Calculated results with some random noise added

When a complex of Be replacing a Ga atom and Ca substituting for Ga in wurtzite GaN in P63mc is calculated with approximate HSE06, the binding energy (positive if they attract) (Be_Ga(-1) + Ca_Ga(0) → Be_Ga–Ca_Ga(-1)) is 0.29 eV.
We ran approximate HSE06 on a complex of F substituting for O and a missing O atom in HfZrO4 in Pc (an ordered alloy) and found that its position of the 0/-3 level above the VBM is 4.98 eV.
When the 1NN complex of a single C vacancy with one P atom in place of a host C atom in 4H-SiC in P63mc is calculated with approximate HSE06, the transition level above valence band (+3/+2) is 1.08 eV.
When Cl on O's site next to N on O's site in α-Al2O3 is calculated with approximate HSE06, the binding energy in the neutral charge state is 5.8 eV.
We ran approximate HSE06 on Au(i)^+1 in Ge in Fd-3m (diamond-cubic) and found that its diffusion barrier (in all three dimensions) is 0.05 eV.
We ran approximate HSE06 on the Se_As-Sn_Ga pair in zinc-blende GaAs and found that its transition level above valence band (+2/0) is 1.07 eV.
We ran approximate HSE06 on the C_O-Zn_Ga complex in monoclinic Ga2O3 and found that its ε(+3/0) − E_V is 3.18 eV.
When Ge_int carrying total charge +2 in Si in Fd-3m (diamond-cubic) is calculated with approximate HSE06 (remark: In r2SCAN, at the highest saddle, a mostly empty level lies below the host's valence edge, so the defect may not quite hold this charge there), the diffusion barrier (in all three dimensions) is 1.63 eV.
When an extra N atom between lattice sites directly beside substitutional Ti on the Hf site in m-HfO2 is calculated with approximate HSE06 (remark: a lower state of Ti_Hf–N_i(-4) may be missing; Ti_Hf–N_i can rearrange into a lower defect; N_i(-3) can rearrange into a lower defect; the host may rearrange around N_i(-3); N_i can rearrange into a lower defect), the complex binding energy, Ti_Hf(-1) + N_i(-3) → Ti_Hf–N_i(-4) is -0.22 eV.
We ran approximate DFT (r2SCAN) on vacancy-assisted diffusion of substitutional vanadium on Ta sites in bcc Ta and found that its E_mig for 3D diffusion is 0.9 eV.
We ran approximate r2SCAN on Re(Ru) diffusing via V(Ru) in hcp Ru and found that its kinetic barrier to long-range diffusion (in all three dimensions) is 1.97 eV.
We ran approximate HSE06 on a nearest-neighbor pair of an extra, interstitial H atom and Mg on the Ti site in anatase TiO2 in I41/amd (remark: the host may rearrange around Mg_Ti–H_i(+2); the host may rearrange around Mg_Ti–H_i(+1)) and found that its charge transition level (+2/+1) below the conduction band minimum is 2.59 eV.